Estimated by a model fitted to DFT

[ML-predicted r2SCAN+rVV10] Pt2Te3(0001)/PtS(100) interface (remark: this method failed a lab check: work of separation): ideal work of separation = 1.1 J/m²
[ML-predicted r2SCAN+rVV10] V3B2(100)/Pt(111) interface: ideal work of separation = 5.7 J/m²
[ML-predicted r2SCAN+rVV10] tetragonal YSi2(101)/TaP(103) interface: ideal work of separation = 2.4 J/m²
[ML-predicted r2SCAN+rVV10] Sr(111) on CaZrO3(001) (orthorhombic perovskite structure) (remark: this method failed a lab check: a work of adhesion's change between two substrates): ideal work of separation = 0.8 J/m²